# Surrogate-model predictions for possibly hypothetical materials

We ran ML-DFT (r2SCAN) on YAgGe (F-43m, no. 216) and found that its elastic shear modulus is 37.1 GPa.
We ran ML-DFT (r2SCAN) on Na2SiOSe2 (Cmc2_1, no. 36) and found that its elastic shear modulus is 13.3 GPa.
When Sc3Rh2Ir2CdSb4 (100) (Imm2, no. 44) is calculated with an ML model of the study of adsorption in HSE06 (starting from r²SCAN's structures), the ΔE_ads(CO) at the HSE06 level is -2.00 eV.
We ran ML-r²SCAN+rVV10 on the Sb(01-12)–PdSe2 monolayer interface and found that its work per unit area to rigidly separate the interface is 0.36 J m⁻².
When a Sb substitutional on Te (Sb_Te) in CaIn4Te7 (Pmn2_1, no. 31) is calculated with ML-hybrid DFT (HSE06) (remark: further charges may be stable), the charge-state transition level (+/0) referenced to the VBM is 0.40 eV.
We ran ML-r²SCAN+U and HSE06 on BaZnCoF7 (P2_1/c, no. 14) and found that its εs is 10.0.
When Sc5Ni4Ge4Si2 (Immm, no. 71) is calculated with ML-DFT (r2SCAN), the plasma frequency ωp is 2.34 eV.
When amorphous Sc41Si26Y23Ta10 oxide is calculated with an ML model of a learned potential, the dens. is 4.34 g cm⁻³.
We ran ML-r²SCAN+rVV10 with HSE06 band edges on a Si monovacancy (V_Si) in GaSiAsSe (R3m, no. 160) (remark: further charges may be stable) and found that its charge-state transition level (0/-) referenced to the VBM is 0.34 eV.
We ran ML-DFT (r2SCAN) on Hf3Zr3MnSb2 (P-62m, no. 189) and found that its plasma frequency ωp is 2.40 eV.
When Fddd TiSi2(111) on I41/a CaMoO4(001) is calculated with ML-r²SCAN+rVV10 (remark: this method failed a lab check), the interfacial work of separation is 0.61 J m⁻².
When NaHoSe2 (0001) (R-3m, no. 166) is calculated with ML-r²SCAN+rVV10 (remark: 4f levels left out), the ionisation energy is 3.31 eV.
When Sr12Ta7OsO32 (P1, no. 1) is calculated with ML-hybrid DFT (HSE06), the estimated VBM–CBM gap is 2.54 eV.
We ran ML-DFT (r2SCAN) on a-SiYAlON (20.2 at.% Si, 10.9 at.% Y, 7.8 at.% Al, 46.4 at.% O and 14.7 at.% N) (remark: a learned potential made the glass) and found that its E_form is -2.72 eV/atom.
When the (001) surface of BaSr4Zn2SeO12 (P-1) (from the bulk band edges) is calculated with ML-r²SCAN+U, the ionisation energy is 3.82 eV.
We ran ML-r²SCAN+rVV10 on SnPo6Ge3S2 (P-1, no. 2) and found that its elastic shear modulus is 12.1 GPa.
When BiGeTe3 (P-31m, no. 162) is calculated with ML-DFT (r2SCAN), the elastic shear modulus is 9.8 GPa.
We ran ML-DFT (r2SCAN) on SrRuSi2 (P21/m) and found that its plasma frequency ωp is 3.57 eV.
We ran ML-DFT (r2SCAN) on Sr2IrTaO6 (C2/m, no. 12) and found that its optical dielectric constant is 5.75.
We ran ML-r²SCAN+U on CoAl2(PO4)2(OH)2·8H2O (P-1, no. 2) and found that its CBM effective mass is 31 m_0.
When amorphous hafnium aluminum silicon oxide (Hf0.45Al0.29Si0.26O1.855) is calculated with ML-DFT (r2SCAN) (remark: a learned potential made the glass), the static dielectric constant is 11.1.
We ran ML-r²SCAN+rVV10 on the (011) surface of LiCuS2 (P21/c) and found that its surface formation energy is 0.48 J m⁻².
When CsLuZnS3 (Cmcm) is calculated with ML-r²SCAN+rVV10, the effective mass of a hole (m*h) is 0.90 m_0.
When Na2BeSiSe4 (Pc, no. 7) is calculated with ML-r²SCAN+rVV10, the effective mass of a hole (m*h) is 1.15 m_0.
We ran ML-hybrid DFT (HSE06) on AgTiSnPo4 (Imma, no. 74) and found that its estimated VBM–CBM gap is 0.00 eV.
When a-Te-Ag-Sb-Mg (29 at.% Ag, 16 at.% Sb and 9 at.% Mg, balance Te) is calculated with ML-r²SCAN with HSE06's shift (remark: a learned potential made the glass; this method failed a lab check), the estimated Eg (Tauc) is 0.84 eV.
When Na2Hg2B4Sb3As3 (P-43m, no. 215) is calculated with ML-r²SCAN+rVV10 (remark: without LO-TO splitting), the ω_max(Γ) is 710 1/cm.
We ran ML-r²SCAN+U on SrCu10O6 (Aea2, no. 41) and found that its elastic shear modulus is 9.3 GPa.
We ran ML-r²SCAN with HSE06 band edges on YSn3 in contact with c-BN(001) (remark: this method failed a lab check) and found that its Schottky barrier height for electrons is 3.46 eV.
We ran ML-DFT (r2SCAN) on Co2Rh3Ge3 (Pbam, no. 55) and found that its estimated VBM–CBM gap is 0.00 eV.
When amorphous zinc germanium silicon gallium oxide (Zn0.49Ge0.41Si0.06Ga0.04O1.49) is calculated with ML-r²SCAN+rVV10 (remark: a learned potential made the glass), the dens. is 4.77 g cm⁻³.
We ran ML-hybrid DFT (HSE06) on Mn on Mg's site in Mg4V2O9 (P21) (remark: further charges may be stable) and found that its charge-state transition level (+/0) referenced to the VBM is 2.25 eV.